Formula; Symmetry; Case; Method; Remark; Result
NaPrSnSeS2; P3m1; -; ML-r2SCAN+rVV10; -; mean electron mass 0.6 electron masses
LaScO3(100) [Pnma] deposited on BaMoO4(001) [I4_1/a]; -; -; ML-r2SCAN+rVV10 with HSE06 band edges; -; valence offset (film less substrate) 1.4 eV
Ba3Y2O5Cl2; I4/mmm; -; ML-DFT (r2SCAN); -; electronic permittivity by r2SCAN 3.6
Ba2Sr2Te2I; R-3m; -; ML-r2SCAN+rVV10; -; predicted band gap 0.0 eV
RbScTe2; Cmce; (010) surface, from the bulk band edges; ML-r2SCAN+rVV10; -; ionization potential 2.6 eV
YIn/SiGe(110) interface; -; -; ML-r2SCAN with HSE06 band edges; this method failed a lab check; electron barrier 0.6 eV
CsLiNd2Mo4O16; C2/c; -; ML-DFT (r2SCAN); -; hole mass 6 m_e
TbPd4Sn12; Im-3; -; ML-DFT (r2SCAN); -; plasma frequency 3.3 eV